Compound, Symmetry, System, Functional, Remark, Result
La3Ir2Cu, Pnma, -, ML-DFT-r2SCAN, -, Drude plasma frequency 1.86 eV
GaGd2N3, Cm, -, "ML-HSE06, on the structure from r2SCAN", -, high-frequency dielectric constant (HSE06) 6.97
amorphous SiO2/HfO2 with an oxide layer of 75% Ti and 25% C, -, -, ML-DFT-r2SCAN, a learned potential made the glass; this method failed a lab check; the HfO2 is largely crystalline, threshold voltage shift ΔVth -0.165 V
Cu5GePt9, P3, (10-10) surface, ML-DFT-r2SCAN, -, surface energy σ 1.70 J/m²
bilayer TiNbS4, -, -, ML-r2SCAN+rVV10, this method failed a lab check, work of adhesion 0.349 J/m²
Ca3CdO4, Cmmm, (201) facet, an ML model of the study of adsorption in HSE06 (starting from r2SCAN's structures), -, H adsorption energy (HSE06) 0.63 eV
LaAlO3/BaSnO3 on PrScO3(001), -, -, an ML model of a dielectric-dependent hybrid+SOC, this method failed a lab check, barrier height for electrons going from the first layer to the second layer -2.33 eV
Be3SiTeSe4, P-1, -, ML-HSEsol, -, high-frequency dielectric constant 5.94
film of PdLu on a-SiO2, -, -, ML-DFT-r2SCAN, a learned potential made the glass, rigid work of separation 1.91 J/m²
RbKAgP, P21/m, "Tm-on-K substitution, at the defect's most favorable μ limit", ML-r2SCAN with HSE06 band edges, further charges may be stable, formation energy (EF = Eg/2) 2.07 eV
FeP3O9 (iron(III) metaphosphate), Cc, "(101) facet, from the bulk band edges", ML-DFT-HSE06, -, ionization potential 9.99 eV
a-Gd0.6Lu0.4O1.5–monolayer WSe2 interface, -, -, ML-r2SCAN with hybrid band edges, a learned potential made the glass; this method failed a lab check, conduction band offset (barrier for electrons) 2.63 eV
monolayer SnO/Mo(110), -, -, ML-r2SCAN+rVV10 with HSE06 band edges, this method failed a lab check, n-type barrier height 1.77 eV
junction between In0.125Al0.8125Ga0.0625As0.1875P0.8125 and In0.1875Ga0.8125As0.625Sb0.375 (substrate: InP(001)), -, -, ML-HSE06+SOC, this method failed a lab check, barrier height for holes going from the first layer to the second layer -0.88 eV
amorphous 47.1Ta2O5–47.1TiO2–5.9MgO (mol%), -, -, ML-DFT-r2SCAN, a learned potential made the glass, static dielectric constant ε0 21.5
ordered In1.5Al0.5O3, R-3, (21-34) facet, ML-DFT-r2SCAN, -, ionization potential 5.59 eV